Properties predicted by machine learning for possibly hypothetical materials (not first-principles results).

Sb$_2$Te$_2$Se(0001)/Si(111) junction, coincidence cell 4; ML-r²SCAN+rVV10 with HSE06 band edges; valence-band edge of Sb$_2$Te$_2$Se above that of Si 0.33 eV